* ZrPt3 on CdZnTe2(110): ML-r2SCAN interface energy 1.1 J/m²
* AlN(000-1)/LaRh2 interface: ML-r2SCAN interface energy 1.7 J/m²
* BeTe(001)/ZrCu5 interface: ML-r2SCAN interface energy 0.6 J/m²
* O-terminated diamond(110)/Yb3Si5 interface: ML-r2SCAN interface energy -2.7 J/m²